Machine-learning estimates, not calculations

[ML-r2SCAN+rVV10] Sn(101)/Au(100): work of separation = 1.91 J/m²
[ML-r2SCAN+rVV10] V2C(110)/PdCu3(110): work of separation = 4.67 J/m²
[ML-r2SCAN+rVV10] I4/mcm Hf2Ge(112) on P-31c Ti3O(0001): work of separation = 4.25 J/m²
[ML-r2SCAN+rVV10] CaZrO3(001)/GaAs(110): work of separation = 1.24 J/m²
[ML-r2SCAN+rVV10] I-42d MgGeAs2(110) on P-3m1 SnSe2(0001): work of separation = 0.23 J/m²
[ML-r2SCAN+rVV10] Ta2C(0001)/hexagonal BN(0001) (remark: this method failed a lab check: work of separation): work of separation = 0.56 J/m²
[ML-r2SCAN+rVV10] interface between Rh(001) and Ga-ended Ti2GaC(0001) (remark: this method has passed no lab check, and failed one on pairs that react): work of separation = 4.98 J/m²
[ML-r2SCAN+rVV10] cubic TaN(100)/XeF3(11-1) (remark: this method failed a lab check: work of separation): work of separation = 4.93 J/m²
[ML-r2SCAN+rVV10] P63/mmc Ta4AlC3(0001) on Fm-3m BaSe(100) (remark: this method failed a lab check: work of separation): work of separation = 1.22 J/m²
[ML-r2SCAN+rVV10] TbMg(100)/Cu2ZnSnS4(001) (remark: this method failed a lab check: work of separation): work of separation = 3.57 J/m²
[ML-r2SCAN+rVV10] hexagonal NbN(10-10)/Fe(100): work of separation = 3.96 J/m²
[ML-r2SCAN+rVV10] MoO3(100)/NaN3(01-12): work of separation = 0.37 J/m²